Sn$_4$Be$_3$MgSe$_8$ (space group #187) | ML-r²SCAN+rVV10 and r²SCAN | mean polar LO phonon energy 21.2 meV
TiGaLaSrO$_6$ (space group #146) | ML-r2SCAN | mean polar LO phonon energy 73.3 meV
TlAsO$_2$ (space group #194) | ML-r2SCAN | mean polar LO phonon energy 31.2 meV
MgP4O11 (space group P21/c) | ML-r2SCAN | mean polar LO phonon energy 84.8 meV
calcium pyrosulfate (CaS$_2$O$_7$) (space group #115) | ML-r2SCAN | mean polar LO phonon energy 54.2 meV
Mg2Si2SbP3 (space group C2) | ML-r2SCAN | mean polar LO phonon energy 48.3 meV
YBaS$_2$F (space group #123) | ML-r²SCAN+rVV10 and r²SCAN | mean polar LO phonon energy 29.6 meV
β-NaFeO2-type lithium indium diselenide | ML-r2SCAN | mean polar LO phonon energy 29.9 meV